Machine-learning estimates, not calculations

3C-SiC, complex of Ba on the C site and an O_C substitution
functional: surrogate HSE06
fixed-charge binding energy (q = +1): 2.14 eV

HfO2 [Pca21], Ba_Hf-Li_i pair
functional: ML-HSE06
remark: shallow levels aren't counted
transition level above valence band (-1/-3): 5.66 eV

wurtzite GaN [P63mc], V_N-Cr_i complex
functional: surrogate HSE06
remark: shallow levels aren't counted
transition level for +1/0 relative to the VBM: 2.51 eV

α-Al2O3, silver in place of one aluminum atom next to a germanium atom occupying an aluminum site
functional: surrogate HSE06
binding energy evaluated at the conduction band's bottom: -1.12 eV

beta-Si3N4 [P63/m], first-neighbour pair formed by the C_N substitutional defect and the C-on-N substitution
functional: ML-estimated HSE06
remark: shallow levels aren't counted
ε(+2/+1) above the valence band maximum: 0.85 eV

CaF2 [Fm-3m], single C interstitial immediately neighbouring a vacant F site
functional: ML-predicted HSE06
complex binding energy with E_F at mid-gap: 0.88 eV

monoclinic ZrO2 [P21/c], Sn substituting for Zr beside an In atom occupying a Zr site
functional: estimated HSE06
remark: shallow levels aren't counted
thermodynamic -1/-3 level above the valence band: 4.33 eV

bixbyite In2O3, As_In-Si_In complex
functional: surrogate HSE06
binding energy of the complex formed via As_In(+2) + Si_In(+1) → As_In–Si_In(+3): 0.19 eV

quartz-type GeO2, nearest-neighbor pair of a Ti atom occupying a Ge site and As replacing an O atom
functional: surrogate HSE06
stabilization energy of the pair in As_O(0) + Ti_Ge(0) → As_O–Ti_Ge(0): 0.18 eV

α-quartz SiO2, interstitial K next to interstitial Na
functional: surrogate HSE06
binding energy associated with K_i(+1) + Na_i(+1) → K_i–Na_i(+2): -0.96 eV

diamond (C), extra, interstitial C atom next to a Cu interstitial
functional: estimated HSE06
binding energy of the neutral pair: 3.78 eV

silicon, Mn on Si's site next to interstitial Cu
functional: ML-estimated HSE06
binding energy of the pair in charge state +1: 0.54 eV